Machine-learning estimates, not calculations

Migration of the Hf<sub>Ga</sub>–V<sub>Ga</sub> pair in zinc blende GaP (q=-2) was studied in surrogate DFT (r2SCAN), where its migration barrier equals 2.11 eV.